Surrogate-model predictions

[ML-estimated HSE06] diamond cubic Si (Fd-3m), C on Si's site next to interstitial vanadium (V, which isn't a vacancy): binding energy (positive if they attract) (C_Si(0) + vanadium_i(0) → C_Si–vanadium_i(0)) = 0.26 eV
[ML-predicted HSE06] monoclinic HfO2 (P21/c), Be_Hf-Ti_Hf pair: binding energy with the Fermi level at mid-gap = 0.32 eV
[ML-predicted HSE06] β-Ga2O3 (C2/m), As_O-O_i pair: binding energy of the +1 complex = 1.92 eV
[estimated HSE06] α-Al2O3, Si_Al-N_i complex: binding energy at E_F = the conduction band's bottom = 0.52 eV
[estimated HSE06] zinc-blende SiC, Sb_Si substitutional defect with N on the C sublattice as its nearest neighbour: E_B (neutral) = 0.34 eV
[estimated HSE06] α-quartz SiO2, B replacing a Si atom next to Zn replacing a Si atom: binding energy of the complex formed via B_Si(0) + Zn_Si(-1) → B_Si–Zn_Si(-1) = 1.42 eV
[ML-estimated HSE06] monoclinic ZrO2 (P21/c), Ta_Zr substitution paired with a carbon atom at an interstitial site: pair binding energy at total charge -1 = 0.95 eV
[ML-predicted HSE06] wurtzite GaN (P63mc), N vacancy paired with a missing N atom: pair binding energy at total charge +4 = -0.88 eV
[estimated HSE06] germanium, Be_Ge substitutional defect and one Al atom in place of a host Ge atom on neighbouring sites: binding energy (positive if they attract) (Fermi level at mid-gap) = -0.83 eV
[ML-estimated HSE06] zinc-blende GaAs, Cu at a site normally held by Ga with a single Ni interstitial as its nearest neighbour: binding energy in the neutral charge state = 1.25 eV